Machine-learned estimates follow: all values approximate what the named method would give, and none is a calculation or measurement. Some random noise has been added.

As for a single Zn atom replacing Si at the plane of contact between Pb and Si(001) (remark: an idealized interface), the segregation energy per atom (most stable interface position minus a position inside the semiconductor) with surrogate r2SCAN comes out at -1.6 eV.
The entry for an interstitial Cu atom at the buried interface of Ag-covered Ge(001) (remark: an idealized interface) records the surrogate r2SCAN bulk-to-interface segregation energy as -1.4 eV.
According to surrogate r2SCAN, the dopant segregation energy (positive if the dopant prefers the semiconductor interior to every interface site) for Al substituting for Si at the interface of Si(110) with an overlayer of Be5Au (relaxed from COD 1510596) (remark: an idealized interface) equals -1.01 eV.
Going by surrogate r2SCAN, the dopant segregation energy (best interface site relative to the semiconductor interior, negative if the interface is preferred) for substitutional Te on the Si site at the buried interface of ScIr (relaxed from COD 1537629)-covered Si(111) (remark: an idealized interface) should be -2.6 eV.
As for PdSn on Si(111) with substitutional Sb on the Si site at the interface (remark: an idealized interface), the bulk-to-interface transfer energy (dopant energy at the best interface site minus that in the semiconductor) with surrogate r2SCAN comes out at -0.7 eV.
